cubic Zn₄P₆N₁₂S in I4̄3m
functional: ML-DFT (r2SCAN)
B0: 169 GPa

Th(NH3)2O4 in P21
functional: ML-r2SCAN+rVV10
B0: 48.4 GPa

BaSrCuSi3 in Fmmm
functional: ML-DFT (r2SCAN)
B0: 62 GPa

KAg3Nb4O12 in R3
functional: ML-DFT (r2SCAN)
B0: 135 GPa